Neural-network predictions for real and hypothetical materials (not first-principles results):

YMo2Ga2C [P4/mmm]; ML-r2SCAN meta-GGA; elastic constant C44: 73 GPa
Zr3IrCu2Al3 [P-62m]; ML-r2SCAN meta-GGA; elastic constant C44: 99 GPa
In1 K3 O10 Pd1 Ta2 [P1̄]; ML-r2SCAN meta-GGA; elastic constant C44: 50 GPa
Sc1 Zn9 Zr2 [R3̄m]; ML-r2SCAN meta-GGA; elastic constant C44: 60 GPa
Au1 Co1 Tm1 [P6̄2m]; ML-r2SCAN meta-GGA; elastic constant C44: 54 GPa
H20 Mn2 O12 P2 Sn22 Y4 [P1̄]; ML-r2SCAN+rVV10; elastic constant C44: 16 GPa
Cr1 Ge1 Mn2 [F4̄3m]; ML-r2SCAN meta-GGA; elastic constant C44: 80 GPa
Al2 C1 Co1 W1 Y2 [Cm]; ML-r2SCAN meta-GGA; elastic constant C44: 82 GPa
Ag2 Na5 Tl5 [R3̄m]; ML-r2SCAN meta-GGA; elastic constant C44: 11 GPa
Ga4 Ir3 Pd1 U2 [P4̄m2]; ML-r2SCAN meta-GGA; elastic constant C44: 45 GPa
Co2 Ga3 Ho1 [Cmcm]; ML-r2SCAN meta-GGA; elastic constant C44: 60 GPa
H1 Hf3 K1 O2 [P2₁/c]; ML-r2SCAN meta-GGA; elastic constant C44: 49 GPa
P1 Sb1 Sn1 Zn1 [I2₁2₁2₁]; ML-r2SCAN+rVV10; elastic constant C44: 43 GPa
Cu3 Mg1 Zn2 [P4/mmm]; ML-r2SCAN meta-GGA; elastic constant C44: 86 GPa
O1 Se1 Sr2 [Cmc2₁]; ML-r2SCAN meta-GGA; elastic constant C44: 20 GPa
Bi2 U1 [P6/mmm]; ML-r2SCAN meta-GGA; elastic constant C44: 28 GPa
Cd1 Mg2 Te3 [Cc]; ML-r2SCAN+rVV10; elastic constant C44: 12 GPa
Ge1 Li2 O3 [C2/m]; ML-r2SCAN meta-GGA; elastic constant C44: 74 GPa
Hf1 Sb2 [P4/nmm]; ML-r2SCAN+rVV10; elastic constant C44: 23 GPa
Ba8 Gd1 H7 O9 S1 [P1̄]; ML-r2SCAN+rVV10; elastic constant C44: 23 GPa
Ba1 Cs1 H5 O10 P2 [I2₁2₁2₁]; ML-r2SCAN meta-GGA; elastic constant C44: 14 GPa
ZnPAsO6 [P-31c]; ML-r2SCAN meta-GGA; elastic constant C44: 46 GPa
Ba1 La1 Nb1 O6 Sr1 [F4̄3m]; ML-r2SCAN meta-GGA; elastic constant C44: 36 GPa
Lu3 Mn4 Si4 [R3m]; ML-r2SCAN meta-GGA; elastic constant C44: 65 GPa
As3 Ge1 Ir1 Ta1 Zn1 [Cmc2₁]; ML-r2SCAN meta-GGA; elastic constant C44: 61 GPa
Ca2 Ga1 Sn1 [P2₁/m]; ML-r2SCAN meta-GGA; elastic constant C44: 33 GPa
Sb2TeO6 [P21/c]; ML-r2SCAN meta-GGA; elastic constant C44: 21 GPa
GeSi2Al4 [P-42m]; ML-r2SCAN meta-GGA; elastic constant C44: 54 GPa
Cr2(SO4)3 [R-3]; ML-r2SCAN+U; elastic constant C44: 57 GPa
Pd2Pt4In [C2/m]; ML-r2SCAN meta-GGA; elastic constant C44: 70 GPa
Sr2Ag2Sn4Pd3Au6 [P-4m2]; ML-r2SCAN meta-GGA; elastic constant C44: 18 GPa
O47 Rh1 Zr24 [P1]; ML-r2SCAN meta-GGA; elastic constant C44: 83 GPa